Estimates, from a fitted model

For each compound: ML-estimated incompressibility [GPa]; ML-estimated atomic volume Ω [Å³]
SSnZr | 110, 20
Ca0.09Ba0.91Pt1.96As2 | 90, 21
Al0.35As0.65VO4 | 63, 12.2
Bi4InKO8 | 49.5, 16.9
Ba3K2Se4 | 27.4, 35
KIn13 | 34.7, 28
Te3Y2 | 39.1, 34
Li3VH2Ga2Cl10 | 18.2, 21